Rough figures, taken from calculations and perturbed at random

| Compound | Space group | System | Method | Remark | Result |
|---|---|---|---|---|---|
| monoclinic HfO2 | - | Ta substituting for Hf beside La substituting for Hf | approximate HSE06 | - | binding energy of the 0 complex 0.09 eV |
| α-Al2O3 | R-3c | Ca substituting for Al next to one N atom in place of a host O atom | approximate HSE06 | Ca_Al–N_O(+4) can rearrange into a lower defect; Ca_Al–N_O(+4) may not be converged; the host may rearrange around Ca_Al–N_O(+2); the host may rearrange around Ca_Al–N_O(+4) | ε(+4/+2) above the valence band maximum -0.01 eV |
| wurtzite GaN | P63mc | B on Ga's site next to Mn on Ga's site | approximate HSE06 | - | pair binding energy at total charge -1 -0.21 eV |
| Hf0.5Zr0.5O2 in hafnia's polar orthorhombic form, with Hf and Zr in alternate (001) planes | - | first-neighbour pair formed by the C-on-O substitution and one H atom in an interstitial position | approximate HSE06 | - | binding energy (attraction positive) for C_O(-2) + H_i(+1) → C_O–H_i(-1) 1.52 eV |
| 4H-SiC | - | Mg on Si's site next to Ti on Si's site | approximate HSE06 | - | thermodynamic -1/-2 level above the valence band 0.89 eV |